Surrogate-model predictions

crystal; space group; case; theory; result
CuAu-I ordered InGaAs2; P-4m2; nearest-neighbour configuration of Ca at a site normally held by Ga and Sr at a site normally held by In, an ordered alloy; ML-predicted HSE06; binding energy for E_F pinned at the valence band's top -0.04 eV
wurtzite GaN; P63mc; first-neighbour pair formed by an extra Be atom between lattice sites and Ge substituting for Ga; surrogate HSE06; binding energy for E_F pinned at mid-gap -1.04 eV
wurtzite ZnO; P63mc; Y replacing a Zn atom next to an extra, interstitial Li atom; ML-HSE06; binding energy for all-neutral constituents -0.39 eV
wurtzite AlN; -; H at an interstitial site adjacent to As on the N sublattice; ML-predicted HSE06; binding energy (positive if they attract) (As_N(0) + H_i(+1) → As_N–H_i(+1)) 0.55 eV
diamond-cubic Ge; -; single Zn atom replacing Ge and Zn at a site normally held by Ge side by side; surrogate HSE06; binding energy associated with Zn_Ge(-2) + Zn_Ge(-2) → Zn_Ge–Zn_Ge(-4) -1.45 eV
beta-Si3N4; P63/m; Be interstitial beside substitutional Mn on the Si sublattice; ML-estimated HSE06; binding energy (positive if they attract) (Mn_Si(-2) + Be_i(+2) → Mn_Si–Be_i(0)) 3.75 eV
diamond cubic Si; Fd-3m; 1NN complex of one Co atom in an interstitial position with one Sb atom in place of a host Si atom; surrogate HSE06; association energy for Sb_Si(+1) + Co_i(0) → Sb_Si–Co_i(+1) -0.11 eV
2H-WSe2; -; Ca_W-Nb_W pair; ML-HSE06; binding energy when E_F lies at mid-gap -0.25 eV
monoclinic Ga2O3; -; S-on-O substitution and the Sc-on-Ga substitution on neighbouring sites; surrogate HSE06; fixed-charge binding energy for S_O(+4) + Sc_Ga(0) → S_O–Sc_Ga(+4) -0.03 eV
zinc-blende GaAs; -; extra, interstitial O atom beside In in place of one Ga atom; ML-HSE06; E_B (neutral) -0.05 eV
α-quartz SiO2; -; Ca replacing a Si atom paired with Ga replacing a Si atom; ML-HSE06; binding energy (attraction positive) for Ca_Si(-1) + Ga_Si(-1) → Ca_Si–Ga_Si(-2) -0.22 eV
Hf0.5Zr0.5O2 in hafnia's polar orthorhombic form, with Hf and Zr in alternate (001) planes; -; Sc occupying one Zr site paired with one Y atom in place of a host Hf atom at nearest-neighbour distance; ML-estimated HSE06; energy lowering upon pairing, Sc_Zr(-1) + Y_Hf(-1) → Sc_Zr–Y_Hf(-2) -0.14 eV
bixbyite In2O3; -; As on the O site next to substitutional S on the O sublattice; ML-estimated HSE06; binding energy for all-neutral constituents 0.65 eV
zircon, ZrSiO4; -; Cd replacing a Si atom beside Br substituting for O; ML-predicted HSE06; complex binding energy with E_F at mid-gap 1.49 eV
rutile SnO2; -; nearest-neighbour pair of one Zn atom in place of a host Sn atom and the Ni_i defect; surrogate HSE06; energy lowering upon pairing, Zn_Sn(-2) + Ni_i(+2) → Zn_Sn–Ni_i(0) 2.82 eV
hafnon, HfSiO4; -; 1NN complex of a single P atom replacing Si with C at a site normally held by Si; ML-estimated HSE06; energy released by the reaction C_Si(0) + P_Si(+1) → C_Si–P_Si(+1) 0.1 eV
tungstenite (WS2); P63/mmc; extra, interstitial Cl atom beside Ba on the W site; estimated HSE06; binding energy (positive if they attract) (Ba_W(-2) + Cl_i(+1) → Ba_W–Cl_i(-1)) 1.57 eV
diamond (C); -; complex of a vanadium interstitial defect and a substitutional magnesium dopant; estimated HSE06; binding energy of the complex for Mg_C⁻² + vanadiumᵢ⁺¹ ⇌ (Mg_C-vanadiumᵢ)⁻¹ (> 0 is attractive) 4.18 eV
monoclinic HfO2; -; Fe atom occupying a Hf site next to K on the Hf site; estimated HSE06; Fermi-level-dependent binding energy at the host's own trapped hole's level 0.43 eV
crystalline InGaZnO4, with Ga and Zn ordered in rows; -; Al on Ga's site next to Sc on In's site; ML-estimated HSE06; pair binding energy for a Fermi level at mid-gap 0.01 eV
sapphire (Al2O3); -; As on Al's site next to Li on Al's site; ML-estimated HSE06; complex binding energy, As_Al(-2) + Li_Al(-2) → As_Al–Li_Al(-4) -1.35 eV
zinc-blende ZnSe; F-43m; K replacing a Zn atom next to Re replacing a Zn atom; ML-HSE06; E_B (neutral) 2.18 eV
cubic ZnS; -; Y on Zn's site next to a vacancy of S; ML-HSE06; binding energy, neutral complex from neutral partners 1.71 eV
bixbyite Y2O3; -; Ag on the Y site paired with a Zn_Y substitution; estimated HSE06; association energy for Ag_Y(0) + Zn_Y(-1) → Ag_Y–Zn_Y(-1) 0.82 eV